Crystal & Symmetry & Method & VBM depth below vacuum [eV] \\
\hline
(1 1 0)-oriented LiSSnSe₄ surface & I4̄ & ML-r2SCAN+rVV10 & 5.70 \\